an ML model of the study of a defect (r²SCAN, against HSE06's band edges, with one trapped carrier's self-interaction removed) gives the point defect Na(Hf) in HfGe2N4 [Pnma] (remark: further charges may be stable) a defect's formation energy in mid-gap, under the growth that favours it of 3.77 eV.
ML-r²SCAN with HSE06 band edges predicts that the point defect N(Te) in Cu2CdSiTe2S2 [Fmm2] (at the defect's most favorable μ limit) (remark: further charges may be stable) has a formation energy with Fermi level in mid gap of 2.62 eV.
ML-r²SCAN+rVV10 with HSE06 band edges predicts that the point defect Va(Te) in CdBeTe2 [I-42d] (at the defect's most favorable μ limit) (remark: further charges may be stable) has a formation energy with Fermi level in mid gap of 1.98 eV.
ML-r²SCAN with HSE06 band edges gives Cu on Zn's site in Y2ZnS4 [Pnma] (in the growth that favours it most) (remark: further charges may be stable) a formation energy with Fermi level in mid gap of -0.02 eV.
an ML model of the study of a defect (r²SCAN, against HSE06's band edges) gives the point defect Fe(Mo) in Ca3MoO6 [R-3] (remark: further charges may be stable) a defect's formation energy in mid-gap, under the growth that favours it of 2.05 eV.
ML-r²SCAN with HSE06 band edges predicts that the point defect Va(S) in Sn2N2S [Immm] (at the defect's most favorable μ limit) (remark: further charges may be stable) has a formation energy with Fermi level in mid gap of 0.95 eV.
ML-r²SCAN with HSE06 band edges predicts that the point defect N(O) in La2ScAlO6 [P21/c] (at the defect's most favorable μ limit) (remark: further charges may be stable) has a formation energy with Fermi level in mid gap of 1.25 eV.
ML-r²SCAN+rVV10 with HSE06 band edges predicts that the point defect As(S) in Cs2CuNbS4 [Imm2] (at the defect's most favorable μ limit) (remark: further charges may be stable) has a formation energy with Fermi level in mid gap of 1.51 eV.
an ML model of the study of a defect (r²SCAN+rVV10, against HSE06's band edges) predicts that the point defect C(Sb) in Sb8Te9S3 [P-1] (remark: further charges may be stable) has a defect's formation energy in mid-gap, under the growth that favours it of 2.73 eV.
ML-r²SCAN+rVV10 with HSE06 band edges gives antisite sodium on the scandium sublattice in NaMgScSe₃ [R3m] (at the defect's most favorable μ limit) (remark: further charges may be stable) a formation energy with Fermi level in mid gap of 0.21 eV.
ML-r²SCAN with HSE06 band edges predicts that the point defect Va(F) in Cs2AlHF4 [Pnma] (at the defect's most favorable μ limit) (remark: further charges may be stable) has a formation energy with Fermi level in mid gap of 0.47 eV.
ML-r²SCAN with HSE06 band edges gives the point defect B(Li) in LiY2CuSe4 [Pmn21] (at the defect's most favorable μ limit) (remark: further charges may be stable) a formation energy with Fermi level in mid gap of 2.51 eV.
an ML model of the study of a defect (r²SCAN, against HSE06's band edges) gives a vanadium dopant on an Y site in Y2O2Se [P-3m1] (remark: further charges may be stable) a defect's formation energy in mid-gap, under the growth that favours it of 1.57 eV.
ML-r²SCAN with HSE06 band edges predicts that the point defect Sn(As) in chalcopyrite MgGeAs2 (at the defect's most favorable μ limit) (remark: further charges may be stable) has a formation energy with Fermi level in mid gap of 1.64 eV.
ML-r²SCAN with HSE06 band edges predicts that the point defect Va(Te) in Si2Te3 [R-3] (at the defect's most favorable μ limit) (remark: further charges may be stable) has a formation energy with Fermi level in mid gap of 1.57 eV.
ML-r²SCAN with HSE06 band edges gives the point defect Fe(i) in Ag2ZnSiS4 [I-4] (at the defect's most favorable μ limit) (remark: further charges may be stable) a formation energy with Fermi level in mid gap of 2.41 eV.